Properties predicted by machine learning for possibly hypothetical materials.

We ran ML-r²SCAN+U on Ba₆Ni₂YO₁₂ [P3̄m1, #164] and found that its spin polarisation of current is 88 %.
When CaTaV₂O₈ [Cmmm, #65] is calculated with ML-r²SCAN, the spin polarisation of current is 100 %.
When SrCa₃Co₁₂ [Pnnm, #58] is calculated with ML-r²SCAN, the spin polarisation of current is 64 %.
We ran ML-r²SCAN on Na₄MnAs₃S₈ [R3̄m, #166] and found that its spin polarisation of current is 92 %.